Estimates, from a fitted model

Each compound, then its ML-estimated electronic dielectric constant
Sr0.94Mn0.81Te1.1115Au0.0585O6, 3.8
BrCl5, 3.7
Mg0.88Zn0.12O, 3.1
Mo0.1Cd0.9S, 5.7
Ba2Eu12Be2S22, 6.9
Cu2NiGeTe4, 15
Li3Sr2TaN4, 5.2
AlAs3Be2Sn2Sb2, 12